These calculated values have been blurred a little, so none is exact.

Here the ΔE_m for 3D migration for migration of the chlorine interstitial in rhombohedral lithium metatantalate (q=-1) (remark: In r2SCAN another form that isn't compact lies up to 0.3 eV below the one that the barrier counts from) is given by approximate DFT-HSE06 as 0.9 eV.
For the ΔE_m for 3D migration of migration of the tungsten interstitial in germanium (q=0) (remark: At the highest saddle the closed shell isn't the lowest electronic state; If the spin changes on the way, to 2 unpaired electrons, the barrier in r2SCAN in the smaller cell could be as low as 0.76 eV; If the spin changes on the way, to 4 unpaired electrons, the barrier in r2SCAN in the smaller cell could be as low as 0.84 eV), approximate DFT-r2SCAN yields about 1.04 eV.
The approximate DFT-HSE06 number for the ΔE_m for 3D migration of migration of the potassium interstitial in zinc monoselenide (q=+1) is about 0.60 eV.
Evaluating the ΔE_m ([1 -1 -1] direction) for diffusion of hafnium-site silicon via hafnium vacancies in monoclinic hafnium(IV) oxide (q=-4) with approximate DFT-r2SCAN gives 5.0 eV.
At the approximate DFT-HSE06 level, the ΔE_m for 3D migration for migration of the fluorine interstitial in zincblende boron nitride (q=+1) (remark: r2SCAN's barrier changed by +0.38 eV from the smaller supercell to the larger, so it may not be converged in the cell's size) is 1.8 eV.
As for migration of the boron interstitial in fluorite-type cobalt disilicide (remark: The final single points moved r2SCAN's barrier by -0.30 eV, so it depends on the k-points, or on which electronic state a run finds; In r2SCAN a form with the displaced host atom further from the guest, or the host further rearranged, lies up to 0.7 eV below the lowest compact form), the ΔE_m for 3D migration with approximate DFT-r2SCAN comes out at 2.26 eV.
The approximate DFT-HSE06 number for the ΔE_m ([0 1 0] direction) of diffusion of gallium-site indium via gallium vacancies in β-gallium sesquioxide (q=-3) (remark: The r2SCAN search in the smaller supercell gave a path whose top lies 0.4 eV above this path's highest saddle in that same cell) is about 2.3 eV.
